Compound	Space group	System	Functional	Remark	Result
Pb3Ge16IBr	Ama2, orthorhombic	-	ML-r²SCAN+rVV10	-	bulk modulus B 49.1 GPa
Rh2Ge	Fm-3m	(110) surface	ML-r²SCAN	-	E_surf 1.73 J/m²
amorphous B17Co28Fe55	-	-	ML-r²SCAN	a learned potential made the glass	formation energy per atom 0.03 eV atom⁻¹
a-Lu2O3/4H-SiC gate stack	-	-	ML-r²SCAN with hybrid band edges	a learned potential made the glass; this method failed a lab check	CBO (Lu2O3 relative to 4H-SiC) -0.09 eV
V4Ta2O13	C2/m, monoclinic	neutral vanadium vacancy, V-rich	ML-r²SCAN	-	formation enthalpy 5.75 eV
Rh(001)–TaN-terminated TaN(10−11) (tungsten carbide structure) interface	-	-	ML-r²SCAN+rVV10	this method failed a lab check	work of separation 4.55 J/m²
β-(InxGa1−x)2O3 (x = 0.25)/β-Al0.5In0.25Ga1.25O3 heterojunction on a (001) β-Al0.75Ga1.25O3 substrate	-	-	an ML model of a dielectric-dependent hybrid + spin-orbit coupling	this method failed a lab check	VBO (β-In0.5Ga1.5O3 relative to β-Al0.5In0.25Ga1.25O3) 0.09 eV
Y5Ga6Te17Pt10	P3m1	-	ML-r²SCAN	-	predicted electronic band gap 0.00 eV
amorphous SiO₂–In₂O₃ (94.7 mol% SiO₂, 5.3 mol% In₂O₃)	-	-	ML-r²SCAN+rVV10	a learned potential made the glass	Young modulus 65 GPa
IrCdKS3	C2, monoclinic	-	ML-DD-RSH-CAM with spin-orbit coupling	-	predicted electronic band gap 2.60 eV
SnAg2Ca	Fm-3m, cubic	-	ML-r²SCAN	-	bulk modulus B 64 GPa
S12H9BrO	Cc, monoclinic	-	ML-r²SCAN+rVV10	-	me* 4.1 m_e
IrGa on GaAs(110)	-	-	ML-r²SCAN	-	interfacial energy σ 0.81 J/m²
AlMn2TiC2	P6_3/mmc, hexagonal	-	ML-HSE06	-	predicted electronic band gap 0.00 eV
a-SiO2/crystalline Pt3Ni interface	-	-	ML-r²SCAN	a learned potential made the glass; this method failed a lab check	WF_eff 5.21 eV
1L h-BN/TiC(100) interface	-	-	ML-r²SCAN+rVV10	-	unrelaxed work of separation W_sep 0.40 J/m²